Machine-learning estimates, not calculations

SiC, -1 state of In(C) diffusing via V(C), 3C by ML-estimated HSE06 => rate-limiting migration barrier 5.85 eV
GaP, W atom at an interstitial site in the 0 charge state, zinc-blende by ML-HSE06 => energy barrier for diffusion (excluding formation) 1.27 eV
polar orthorhombic HfO2, interstitial In carrying total charge +3 by ML-estimated r2SCAN => migration barrier 2.14 eV
CdTe [F-43m], interstitial Ge atoms in the 0 charge state, zinc-blende by surrogate HSE06 => migration barrier 0.59 eV
GaN [P63mc], Nb interstitial with charge 0, wurtzite by ML-estimated r2SCAN => hopping barrier for long-range diffusion 1.69 eV
NiSi, Sb on Ni moving with a neighbouring V_Ni, orthorhombic by ML-predicted r2SCAN => activation energy for migration 2.43 eV
AlAs, Ge atom at an interstitial site carrying total charge +2, zinc-blende by surrogate r2SCAN => migration barrier 1.47 eV
Si2N2O, interstitial Ru atoms [+2], orthorhombic by estimated HSE06 => activation energy for migration 0.83 eV